orthorhombic InAgS₂, Ga substitutional on In (Ga_In); ML-r2SCAN with HSE06 band edges (remark: further charges may be stable); (+/0) defect level above the top of the valence band 0.01 eV
cubic LaN(100) on antiperovskite Sr₃BiN(110); ML-r2SCAN+rVV10 (remark: this method failed a lab check); W_sep 0.70 J m⁻²